Estimates for ideal, clean interfaces

1. YB6 (110) (Pm-3m) deposited on SrZrO3 (100) (Pm-3m): surrogate r2SCAN+rVV10 (remark: this method failed a lab check: work of separation) separation work 2.03 J/m2
2. P-6m2 NbN(10-10) on Im-3m Ta(110): surrogate r2SCAN+rVV10 separation work 4.38 J/m2
3. KTaO3 (110) with an Ag (111) overlayer: surrogate r2SCAN+rVV10 (remark: this method failed a lab check: a work of adhesion's change between two substrates) ideal work of separation (W_sep) 0.63 J/m2
4. CoAl (110) (Pm-3m) deposited on Zr5Te4 (110) (I4/m): surrogate r2SCAN+rVV10 separation work 1.65 J/m2
5. Pt2Si (101) (I4/mmm) deposited on KYS2 (0001) (R-3m): surrogate r2SCAN+rVV10 (remark: this method failed a lab check: work of separation) separation work 0.48 J/m2
6. Ta2C (10-10) (P-3m1) deposited on ZnSiN2 (100) (Pna2_1): surrogate r2SCAN+rVV10 (remark: this method failed a lab check: work of separation) separation work 4.36 J/m2
7. Ti3B4 (001) (Immm) deposited on CeO2 (110) (Fm-3m): surrogate r2SCAN+rVV10 (remark: this method failed a lab check: work of separation) separation work 2.82 J/m2
8. Er2O2Se (0001) (P-3m1) deposited on Na3As (0001) (P6_3/mmc): surrogate r2SCAN+rVV10 separation work 0.44 J/m2
9. NaN3 (01-12) (R-3m) deposited on AlP (100) (F-43m): surrogate r2SCAN+rVV10 separation work 0.63 J/m2
10. Cu3Ge (001) (Pmmn) deposited on Ru (10-11) (P6_3/mmc): surrogate r2SCAN+rVV10 separation work 3.68 J/m2